# Machine-learning estimates

We ran ML-r2SCAN+rVV10 on K1 Nb2 O6 Sr1 (space group Fm-3m, no. 225) and found that its B0 is 199 GPa.
When an interstitial O atom (O_i) in Ho16 S4 Sn1 Te21 (space group P-1, no. 2) is calculated with an ML model of the study of a defect (r2SCAN+rVV10, against HSE06's band edges) (remark: further charges may be stable), the defect formation energy E_f (EF at midgap, most favorable chemical potentials) is 1.5 eV.